Properties predicted by machine learning (not simulated directly)

[ML-r²SCAN with HSE06 band edges] tetragonal BaHgIn2Te4 in P4/nbm, tetragonal, Hg vacancy (remark: further charges may be stable): transition level above valence band (+1/0) = 0.1 eV
[ML-HSE06] SnAl4S7 in Pmn21, In on Sn's site (remark: further charges may be stable): transition level above valence band (+1/0) = 1.2 eV
[ML-r²SCAN with HSE06 band edges] GaP in F-43m, O on P's site (remark: further charges may be stable): transition level above valence band (+1/0) = 1.2 eV
[ML-r²SCAN with HSE06 band edges] Ca2GdSbO6 in P21/c, O vacancy (remark: further charges may be stable): transition level above valence band (+1/0) = 2.8 eV